Estimates for ideal, clean interfaces

crystal	functional	remark	work of interfacial separation [J m-2]
NdPdBi (100) (F-43m)/LaOCl (001) (P4/nmm) junction	ML-estimated r2SCAN+rVV10	-	0.44
Pm-3m TbZn(111) on P4/mmm NbRu(110)	ML-estimated r2SCAN+rVV10	-	3.45
R-3m RbLaO2(0001) on P-6m2 GaSe(0001)	ML-estimated r2SCAN+rVV10	-	0.22
MnGa (001) (P4/mmm)/La (0001) (P63/mmc) junction	ML-estimated r2SCAN+rVV10	-	2.67
Pm-3m HoHg(110) on Fm-3m Li3Sb(110)	ML-estimated r2SCAN+rVV10	this method failed a lab check: work of separation	1.35
NbSe2 (0001) (P63/mmc)/PrB6 (111) (Pm-3m) junction	ML-estimated r2SCAN+rVV10	-	0.82
I4/m Zr5Te4(110) on P-421m BaTe3(001)	ML-estimated r2SCAN+rVV10	this method failed a lab check: work of separation	0.78
Ti2O3 (11-20) (R-3c)/Mg2Sn (111) (Fm-3m) junction	ML-estimated r2SCAN+rVV10	this method failed a lab check: work of separation	0.78